- interface of In0.5Ga0.5Sb with In0.1875Ga0.8125Sb on a (001) InAs substrate: ML-HSE06+SOC (remark: this method failed a lab check) hole barrier from the first layer into the second 0.09 eV
- GaTi4Se8 (R-3m, No. 166), (0001)-oriented surface: ML-RPBE adsorption energy of H by RPBE 0.51 eV
- IrTa on a HfO2 substrate, with 7 interfacial O atoms per nm²: ML-r²SCAN (remark: a learned potential made the glass) unrelaxed work of separation 3.36 J/m²
- Ga4Sb2O9 (Pbam, No. 55): ML-r²SCAN hole mass 3.22 m_e